A fitted model's guesses for known or invented materials

[ML-r²SCAN] ordered Mg6Ga5Sb0.5As0.5 (I4mm, no. 107): formation energy = -0.2 eV atom⁻¹
[ML-r²SCAN+U+rVV10 and HSE06] IrNSe (C2/m, no. 12): electronic dielectric constant = 9
[ML-HSE06] Cu2MgSiTe3S (Cm, no. 8), (010) facet, from the bulk band edges: ionization energy = 5.7 eV
[ML-DD-RSH-CAM] Ti3O3N2 (Cmcm), Al on Ti's site (remark: further charges may be stable): (0/-) charge transition level above the VBM = 0.6 eV
[ML-r²SCAN] AcSe (Pm-3m): bulk modulus K = 66 GPa
[ML-r²SCAN] PrAu3Tl2 (P63/mmc, no. 194): ħω_p = 4.2 eV
[ML-r²SCAN+rVV10 with HSE06 band edges] Zn(0001) on Ca-ended CaTiO3(010) (orthorhombic perovskite structure): Schottky barrier to the conduction band = 0.9 eV
[ML-r²SCAN+rVV10 with HSE06 band edges] Fd-3m LuRh2(100) on Pnma CaTiO3(010), fit 4 (remark: this method failed a lab check): Schottky barrier to the conduction band = 0.3 eV
[ML-r²SCAN+rVV10 with HSE06 band edges] V2AlC(0001) contact on SnO2(110), fit 2 (remark: this method failed a lab check): Schottky barrier to the conduction band = -0.4 eV
[ML-r²SCAN+rVV10 with HSE06 band edges] Fe(110) on SiC(10−10) (4H structure): Schottky barrier to the conduction band = 1.5 eV
[ML-r²SCAN] PtTi2O6 (Cmmm), (201) surface, from the bulk band edges: ionization energy = 6.6 eV
[ML-HSE06] C24H32P4O6 (P-1, no. 2): estimated E_gap = 4.9 eV